compound & space group & method & remark & highest optical phonon frequency at Γ [cm-1] \\
\hline
Mn2CoAl & Imm2 & ML-r2SCAN & without LO-TO splitting & 346 \\